ML-r2SCAN predicts that AuInPd3 in Cmcm has an electrical resistivity times electron mean free path (ρ·λ) for transport along the best axis of 11 ×10⁻¹⁶ Ω m². ML-r2SCAN predicts that Al2MgSn2 in P4/mbm has an electrical resistivity times electron mean free path (ρ·λ) for transport along the best axis of 11 ×10⁻¹⁶ Ω m². ML-r2SCAN gives S4Sb3Sc8Se in R-3m an electrical resistivity times electron mean free path (ρ·λ) for transport along the best axis of 19 ×10⁻¹⁶ Ω m². ML-r2SCAN gives LaPt5Sn2 in Immm an electrical resistivity times electron mean free path (ρ·λ) for transport along the best axis of 14 ×10⁻¹⁶ Ω m². ML-r2SCAN+rVV10 gives BiMo2O7 in P-6m2 an electrical resistivity times electron mean free path (ρ·λ) for transport along the best axis of 20 ×10⁻¹⁶ Ω m². ML-r2SCAN predicts that HoNi2Si3 in I4/mmm has an electrical resistivity times electron mean free path (ρ·λ) for transport along the best axis of 11 ×10⁻¹⁶ Ω m². ML-r2SCAN gives B4Mg2Ta in Immm an electrical resistivity times electron mean free path (ρ·λ) for transport along the best axis of 10 ×10⁻¹⁶ Ω m². ML-r2SCAN predicts that Hf2MoZnZr3 in P4mm has an electrical resistivity times electron mean free path (ρ·λ) for transport along the best axis of 9 ×10⁻¹⁶ Ω m². ML-r2SCAN predicts that La2HfCuV4 in Amm2 has an electrical resistivity times electron mean free path (ρ·λ) for transport along the best axis of 20 ×10⁻¹⁶ Ω m². ML-r2SCAN predicts that Ni4Ir3Si in Pm has an electrical resistivity times electron mean free path (ρ·λ) for transport along the best axis of 10 ×10⁻¹⁶ Ω m². ML-r2SCAN+U+rVV10 predicts that KCrBrCl2 in P4/mmm has an electrical resistivity times electron mean free path (ρ·λ) for transport along the best axis of 49 ×10⁻¹⁶ Ω m². ML-r2SCAN+rVV10 gives CsSe2U in P21/m an electrical resistivity times electron mean free path (ρ·λ) for transport along the best axis of 191 ×10⁻¹⁶ Ω m².